Surrogate-model predictions for known or invented materials

tetragonal AgV4W3 (P4/mmm, tetragonal) by ML-r2SCAN → lightness (L*) 80.8